These calculated values have been blurred a little, so none is exact.

Within approximate PBE0, the E(-2/-3) - E_VBM for the Be_Al-V_Al associate in wurtzite AlN (P63mc, no. 186) (remark: Be_Al–v_Al can rearrange into a lower defect) comes to about 3.16 eV.
Turning to the As_Ga-As_Ga associate in zinc-blende GaAs, the approximate HSE06 hybrid DFT E(+3/+2) - E_VBM amounts to about 0.19 eV.
According to approximate PBE0, the E(+5/+1) - E_VBM for F on O's site next to N on O's site in rutile SnO2 (P42/mnm) (remark: F_O–N_O(+5) may not be converged; the host may rearrange around F_O–N_O(+5)) equals 0.85 eV.
Checked the approximate r2SCAN meta-GGA E(-1/-2) - E_VBM for the F_O-Zr_Y associate in bixbyite Y2O3 and got about 4.7 eV.
What does approximate PBE0 give for the E(+1/0) - E_VBM of the Mg_Zr-Y_Zr associate in monoclinic ZrO2 (P21/c, no. 14) (remark: the host may rearrange around Mg_Zr–Y_Zr(+1))? about 0.87 eV.
If approximate HSE06 hybrid DFT is used for Be on Si's site next to Ti on Si's site in 4H-SiC (P63mc), the resulting E(-1/-2) - E_VBM is 0.5 eV.
Evaluating the E(+1/0) - E_VBM for Ga on Mg's site next to N on O's site in MgO (Fm-3m) with approximate r2SCAN meta-GGA gives 1.49 eV.
In this work, the E(-1/-2) - E_VBM for Be on B's site next to Be on B's site in cubic BAs (F-43m) at the approximate r2SCAN meta-GGA level is about 0.31 eV.
